Output of a DFT surrogate for possibly hypothetical materials.

Calculations on Sc8Sb4Se3S [C2/c] with ML-r2SCAN+rVV10 (remark: probably metallic, and in good metals electrons carry most of the heat) yield a κ<sub>L</sub>,min of 0.789 W/(m·K). With ML-DFT-r2SCAN, we obtain for ErCr<sub>4</sub>Ti<sub>8</sub> [I4/mmm, No. 139] (remark: probably metallic, and in good metals electrons carry most of the heat) a κ<sub>L</sub>,min of 0.93 W/(m·K). With ML-DFT-r2SCAN, we obtain for BaSiSeO<sub>6</sub> [P-31c, No. 163] a κ<sub>L</sub>,min of 1.36 W/(m·K). Calculations on Mn<sub>2</sub>Fe<sub>4</sub>YTi [R-3m, No. 166] with ML-DFT-r2SCAN (remark: probably metallic, and in good metals electrons carry most of the heat) yield a κ<sub>L</sub>,min of 0.95 W/(m·K). Calculations on La<sub>2</sub>ScFe<sub>9</sub> [R-3m, No. 166] with ML-DFT-r2SCAN (remark: probably metallic, and in good metals electrons carry most of the heat) yield a κ<sub>L</sub>,min of 0.795 W/(m·K). Calculations on Ho3P2Te [P-3m1] with ML-DFT-r2SCAN (remark: probably metallic, and in good metals electrons carry most of the heat) yield a κ<sub>L</sub>,min of 0.664 W/(m·K). Calculations on TiMn6Ge6 [P6/mmm] with ML-DFT-r2SCAN (remark: probably metallic, and in good metals electrons carry most of the heat) yield a κ<sub>L</sub>,min of 1.29 W/(m·K). Calculations on SrAg4S4 [I4/m] with ML-DFT-r2SCAN (remark: probably metallic, and in good metals electrons carry most of the heat) yield a κ<sub>L</sub>,min of 0.492 W/(m·K). Calculations on V<sub>2</sub>WP<sub>3</sub> [Pmc2<sub>1</sub>, No. 26] with ML-DFT-r2SCAN (remark: probably metallic, and in good metals electrons carry most of the heat) yield a κ<sub>L</sub>,min of 1.41 W/(m·K). Calculations on Rb3MnI5 [I4/mcm] with ML-r2SCAN+U+rVV10 yield a κ<sub>L</sub>,min of 0.227 W/(m·K). Calculations on La<sub>2</sub>AgPdRhAu [I4/mmm, No. 139] with ML-DFT-r2SCAN (remark: probably metallic, and in good metals electrons carry most of the heat) yield a κ<sub>L</sub>,min of 0.488 W/(m·K). Calculations on NdTaB<sub>2</sub>RhC [R3m, No. 160] with ML-DFT-r2SCAN (remark: probably metallic, and in good metals electrons carry most of the heat) yield a κ<sub>L</sub>,min of 1.26 W/(m·K). With ML-DFT-r2SCAN, we obtain for MgTa6Mn3V2Ni4 [P4mm] (remark: probably metallic, and in good metals electrons carry most of the heat) a κ<sub>L</sub>,min of 0.94 W/(m·K). Calculations on C<sub>3</sub>H<sub>12</sub>In<sub>2</sub>N<sub>6</sub>O<sub>7</sub>S [C2/c, No. 15] with ML-r2SCAN+rVV10 yield a κ<sub>L</sub>,min of 1.06 W/(m·K). Calculations on C<sub>18</sub>H<sub>28</sub>F<sub>6</sub>O<sub>6</sub>Zn [P-1, No. 2] with ML-DFT-r2SCAN yield a κ<sub>L</sub>,min of 0.93 W/(m·K). Calculations on In<sub>2</sub>TaFe [C2, No. 5] with ML-DFT-r2SCAN (remark: probably metallic, and in good metals electrons carry most of the heat) yield a κ<sub>L</sub>,min of 0.656 W/(m·K). With ML-r2SCAN+rVV10, we obtain for C<sub>7</sub>H<sub>8</sub>CeTe<sub>7</sub> [P3<sub>2</sub>21, No. 154] a κ<sub>L</sub>,min of 0.411 W/(m·K). Calculations on FeGaBiO6 [C2/c] with ML-r2SCAN+U yield a κ<sub>L</sub>,min of 1.41 W/(m·K). With ML-DFT-r2SCAN, we obtain for ScMnB<sub>3</sub>C [Pbam, No. 55] (remark: probably metallic, and in good metals electrons carry most of the heat) a κ<sub>L</sub>,min of 2.86 W/(m·K). With ML-DFT-r2SCAN, we obtain for Ag<sub>2</sub>NiCr<sub>2</sub>Se<sub>6</sub> [C2/m, No. 12] (remark: probably metallic, and in good metals electrons carry most of the heat) a κ<sub>L</sub>,min of 0.477 W/(m·K). With ML-DFT-r2SCAN, we obtain for HoCoPb [Pnma, No. 62] (remark: probably metallic, and in good metals electrons carry most of the heat) a κ<sub>L</sub>,min of 0.518 W/(m·K). With ML-DFT-r2SCAN, we obtain for In6Fe8N3 [P63/m] (remark: probably metallic, and in good metals electrons carry most of the heat) a κ<sub>L</sub>,min of 0.91 W/(m·K). Calculations on HfZr3Co4Ge5As3 [Fm-3m] with ML-DFT-r2SCAN (remark: probably metallic, and in good metals electrons carry most of the heat) yield a κ<sub>L</sub>,min of 1.05 W/(m·K). With ML-r2SCAN+rVV10, we obtain for Tl2InTaS2 [R3m] (remark: probably metallic, and in good metals electrons carry most of the heat) a κ<sub>L</sub>,min of 0.362 W/(m·K).